ML-r2SCAN+rVV10 predicts that the monolayer titanium trisulfide/graphite interface has an unrelaxed work of adhesion of 0.33 J/m^2. ML-r2SCAN+rVV10 gives the monolayer gallium selenide/niobium diselenide interface an unrelaxed work of adhesion of 0.26 J/m^2. ML-r2SCAN+rVV10 gives monolayer MoSe2 on TiN(100) an unrelaxed work of adhesion of 0.73 J/m^2. ML-r2SCAN+rVV10 predicts that the monolayer WSi2N4/Td-MoTe2 interface has an unrelaxed work of adhesion of 0.27 J/m^2.